Estimates, from a fitted model

Columns: ML-estimated bulk modulus [GPa]; ML-estimated Debye θ [K]; ML-estimated volume per atom [Å³]; ML-estimated thermal conductivity [W/mK]
praseodymium molybdenum nitride (Pr2Mo2N3) 170, 381, 15.0, 7.2
cadmium silicide (Cd2Si) 63, 273, 22, 7.4
CrInO4 [I4122] 61, 340, 14.6, 4.7
V-Ni compound VNi 190, 448, 12.1, 37
PBaTe [P4/nmm] 34, 192, 33, 1.3
YZnSi7N11 190, 774, 11.1, 8
Zr3B4 200, 711, 12.0, 52
Ti0.822Co0.0816Fe0.1904Al0.906 120, 518, 15.4, 12